Machine-learning estimates, not calculations

formula & functional & separation work [J/m^2] \\
\hline
rhombohedral As(0001) on marcasite-type CuSe2(010) & ML-r2SCAN+rVV10 & 0.34 \\
Pbam Bi2Al4O9(010) on Cmc21 Sr2Nb2O7(010) & ML-r2SCAN+rVV10 & 0.64 \\